A fitted model's guesses for materials that may not exist (not simulated directly):

ML-r2SCAN gives amorphous Ni42Si26Zr21Ti11 oxide (remark: a learned potential made the glass) a static dielectric constant of 12.4.